1. Y3NbSn3Si2 (Cmce): ML-r²SCAN V/N 23 Å³/atom
2. Ba4GeIrO8 (Cmmm): ML-r2SCAN+U vl 4.9 km s⁻¹
3. Mg₂N₂Te (Immm): ML-r2SCAN shifted to the HSE06 gap maximum theoretical PV efficiency for a 0.5-micrometer-thick absorber (direct absorption only) 17 %
4. Zn₃TeO₆ (zinc orthotellurate) (P2₁/c), I_Te defect: ML-r2SCAN+rVV10 with HSE06 band edges (remark: further charges may be stable) charge-state transition level (0/1+) under the CBM 1.5 eV